Machine-learning estimates, not calculations

ML-predicted HSE06 run on 4H-silicon carbide, C vacancy neighboring an interstitial Ni atom (V(C)–Ni(i)) finished: binding energy E_b (V(C)^{2+} + Ni(i)^{0} ⇌ (V(C)–Ni(i))^{2+}, energy cost of separating the pair) = 1.4 eV
ML-HSE06 run on monoclinic zirconium dioxide in P21/c, N at the O position neighboring an interstitial Cl atom (N(O)–Cl(i)) (remark: shallow levels aren't counted) finished: (6+/5+) CTL above the VBM = 0.81 eV
ML-estimated HSE06 run on corundum (aluminum oxide), Be at the Al position neighboring Ge at the Al position (Be(Al)–Ge(Al)) finished: binding energy E_b (Be(Al)^{0} + Ge(Al)^{1+} ⇌ (Be(Al)–Ge(Al))^{1+}, energy cost of separating the pair) = 0.24 eV
estimated HSE06 run on HfZrO4 in Pc, Y on Hf's site next to interstitial Be, an ordered alloy finished: binding energy E_b (Y(Hf)^{0} + Be(i)^{2+} ⇌ (Y(Hf)–Be(i))^{2+}, energy cost of separating the pair) = 0.23 eV
ML-HSE06 run on monoclinic hafnia, W at the Hf position neighboring an interstitial Li atom (W(Hf)–Li(i)) (remark: shallow levels aren't counted) finished: (2+/1+) CTL above the VBM = 3.27 eV
surrogate HSE06 run on diamond (carbon), substitutional Al neighboring an interstitial Cu atom (Al(C)–Cu(i)) (remark: shallow levels aren't counted) finished: (0/1−) CTL below the CBM = 0.53 eV
ML-predicted HSE06 run on beta-silicon nitride, Lu at the Si position neighboring an interstitial C atom (Lu(Si)–C(i)) (remark: shallow levels aren't counted) finished: (1−/2−) CTL above the VBM = 4.14 eV
ML-HSE06 run on diamond cubic Si in Fd-3m, interstitial Cr next to interstitial Fe finished: binding energy E_b (Fermi level in the middle of the gap, energy cost of separating the pair) = 0.28 eV
ML-HSE06 run on β-gallium(III) oxide in C2/m, N at the O position neighboring W at the Ga position (N(O)–W(Ga)) finished: binding energy E_b (Fermi level at the conduction band minimum, energy cost of separating the pair) = 0.19 eV
estimated r2SCAN run on GaN in P63mc, As migration by the interstitial mechanism, wurtzite, charge +1 finished: migration barrier = 0.96 eV
ML-predicted HSE06 run on low quartz (silicon dioxide), As at the Si position neighboring I at the O position (As(Si)–I(O)) (remark: shallow levels aren't counted) finished: (2+/1+) CTL above the VBM = 2.58 eV
ML-predicted HSE06 run on BN in F-43m, C on B's site next to interstitial K (remark: shallow levels aren't counted) finished: (0/2−) CTL above the VBM = 5.78 eV